Surrogate-model predictions

Formula; Symmetry; System; Functional; Remark; Result
o-hafnium oxide; Pca21; Be dopant on a Hf site neighboring C at an interstitial site; estimated HSE06; shallow levels aren't counted; (2−/4−) thermodynamic transition level above the valence band edge 4.51 eV
gallium nitride (GaN); -; Na dopant on a Ga site neighboring a Sn dopant on a Ga site; surrogate HSE06; shallow levels aren't counted; (0/−) thermodynamic transition level above the valence band edge 0.76 eV
4H-silicon carbide; P63mc; missing C atom neighboring Cu at an interstitial site; estimated HSE06; shallow levels aren't counted; (0/−) thermodynamic transition level above the valence band edge 2.27 eV
low quartz (silica); -; I dopant on an O site neighboring a Sn dopant on a Si site; ML-predicted HSE06; shallow levels aren't counted; (2+/+) thermodynamic transition level above the valence band edge 0.63 eV
monoclinic gallium oxide; -; As dopant on an O site neighboring a Ta dopant on a Ga site; ML-estimated HSE06; shallow levels aren't counted; (0/−) thermodynamic transition level above the valence band edge 4.05 eV
monoclinic zirconia; P21/c; La dopant on a Zr site neighboring a Na dopant on a Zr site; estimated HSE06; shallow levels aren't counted; (2−/4−) thermodynamic transition level above the valence band edge 2.07 eV
monoclinic HZO (HfZrO4); Pc; Ga dopant on a Hf site neighboring Mn at an interstitial site, long-range-ordered alloy; ML-predicted HSE06; shallow levels aren't counted; (3+/2+) thermodynamic transition level above the valence band edge 1.83 eV